Machine-learning estimates, not calculations

[surrogate r2SCAN+rVV10] Nb₃Se₄(112̄0) [P6₃/m]/RbDyO₂(0001) [R3̄m] junction (remark: this method failed a lab check: work of separation): separation work = 0.5 J/m2
[surrogate r2SCAN+rVV10] W(110) [Im3̄m]/YAg(100) [Pm3̄m] junction: separation work = 3.4 J/m2
[surrogate r2SCAN+rVV10] Fm-3m Ca(100) on Fm-3m Co2MnGa(110): separation work = 2.3 J/m2
[surrogate r2SCAN+rVV10] Pd₂Si(0001) [P6̄2m]/KLaO₂(0001) [R3̄m] junction (remark: this method failed a lab check: work of separation): separation work = 0.5 J/m2
[surrogate r2SCAN+rVV10] ZrSiS(001) [P4/nmm]/Ir₂P(111) [Fm3̄m] junction: separation work = 1.6 J/m2
[surrogate r2SCAN+rVV10] AlInAs₂(001) [P4̄m2] [zincblende (100)]/SrTiN₂(001) [P4/nmm] junction: separation work = 0.9 J/m2
[surrogate r2SCAN+rVV10] LaRhO₃(001) [Pnma]/CaSnO₃(100) [Pnma] junction: separation work = 3 J/m2
[surrogate r2SCAN+rVV10] Cu₃Al(001) [Pmmn]/YSi(010) [Cmcm] junction: separation work = 2.7 J/m2